Properties predicted by machine learning for real and hypothetical materials

| crystal | symmetry | functional | result |
|---|---|---|---|
| Sc4YPt5 | P4/mmm, tetragonal | ML-r2SCAN | Debye-averaged speed of sound 2.31 km/s |
| Y2Mg2Ni11P8 | P4/mmm, tetragonal | ML-r2SCAN | lowest volume plasmon energy Ep 19.4 eV |
| CuTiNb2O8 | P2, monoclinic | ML-HSE06 | electronic polarizability αe 19.2 Å³ per formula unit |
| Cu2HgRuSe4 | Pca21, orthorhombic | ML-r2SCAN+rVV10 | spin polarization P of the electric current 11 % |